Machine-learning estimates, not calculations

Within surrogate HSE, the Ca_Hf–Fe_i center in monoclinic HfO2 (P2_1/c) (remark: shallow levels aren't counted) is found to have a transition level above valence band (+3/+2) of 0.09 eV. Within estimated HSE, the Cu_i–Ni_i center in zinc-blende GaAs (remark: shallow levels aren't counted) is found to have a transition level below conduction band (+1/-1) of 0.06 eV. The O_C–W_Si center in 3C-SiC (F-43m) was studied in ML-predicted HSE, where its binding energy (positive if they attract) (O_C(+1) + W_Si(0) → O_C–W_Si(+1)) equals 1.53 eV. The Sb_In–Li_i center in zinc-blende InP was studied in estimated HSE, where its binding energy (positive if they attract) (Sb_In(+1) + Li_i(+1) + e⁻ → Sb_In–Li_i(+1)) equals -0.07 eV. The N_C–Se_C center in diamond (C) was studied in estimated HSE, where its binding energy (positive if they attract) (N_C(0) + Se_C(0) → N_C–Se_C(0)) equals 2.29 eV. Interstitial Co next to interstitial O in diamond cubic Si (Fd-3m) was studied in ML-HSE, where its binding energy (positive if they attract) (Co_i(+1) + O_i(0) → Co_i–O_i(+1)) equals 0.41 eV. Within ML-predicted HSE, the Nb_Ca–H_i center in alpha-CaF2 (remark: shallow levels aren't counted) is found to have a transition level above valence band (+3/+2) of 3.47 eV. Within ML-estimated HSE, the Sn_In–Ta_Zn center in InGaZnO4 (P2/m) (ordered alloy phase) is found to have a binding energy (positive if they attract) (Sn_In(+1) + Ta_Zn(+2) → Sn_In–Ta_Zn(+3)) of -0.56 eV.